V2BiLaO8 (space group I-4m2, No. 119) by ML-r2SCAN => clamped-ion dielectric permittivity ε(∞) 4.66
Ca10Ni2P15Pt3 (space group R3m, No. 160) by ML-r2SCAN (remark: without LO-TO splitting) => highest Γ-point phonon frequency 457 cm^-1
N14H12O8WZn (space group P2/c, No. 13) by ML-HSE06 => estimated band gap 4.10 eV
InSb(110)/trigonal SiO2(10-10) interface, lattice match 2 by ML-r²SCAN+rVV10 with HSE06 band edges => VBO (InSb relative to SiO2) 3.98 eV
AgPd3Ba2 (space group R-3m, No. 166) by ML-r2SCAN => shear modulus μ 23.0 GPa
CdSnAs2 (cadmium tin arsenide) (space group I-42d, No. 122), (110) surface plane, from the bulk band edges by ML-r2SCAN => IP 5.02 eV
ThVP3O12 (space group R-3, No. 148) by ML-r2SCAN => estimated band gap 1.63 eV
Mg2BO3F (space group Pnma, No. 62), Be on the B site (Be(B)), in the growth that favours it most by ML-r²SCAN with HSE06 band edges (remark: further charges may be stable) => defect formation energy at mid-gap 0.73 eV
amorphous SiO2/HfO2 with a mixed-oxide dipole layer (75% Be, 25% C) by ML-r2SCAN (remark: a learned potential made the glass; this method failed a lab check; the HfO2 is largely crystalline) => threshold-voltage change (ΔVTH) 0.060 V
PdY4O7 (space group P-1, No. 2), missing O atom (v(O)) by ML-DD-RSH-CAM (remark: further charges may be stable) => E(+1/0) - E_VBM 2.36 eV
PtPb4/GaN(000-1) interface by ML-r²SCAN with HSE06 band edges (remark: this method failed a lab check) => n-type barrier height 2.05 eV
Cr2AlC(0001) on a ZnSe(111)A substrate by ML-r²SCAN+rVV10 with HSE06 band edges (remark: this method failed a lab check) => n-type barrier height 0.82 eV
K2SeO4 (space group Pnma) by ML-HSE06 => clamped-ion dielectric permittivity ε(∞) 2.33
Nb3ZrBiSe11 (space group P6322, No. 182) by ML-r²SCAN+rVV10 => E_form -0.87 eV atom⁻¹
HfSiO4(101)–Pd(001) interface by ML-r²SCAN+rVV10 (remark: this method failed a lab check) => separation work 1.50 J/m²
ZrCr2 on Si(001), with segregated As by ML-r²SCAN with HSE06 band edges (remark: this method failed a lab check) => n-type barrier height 0.37 eV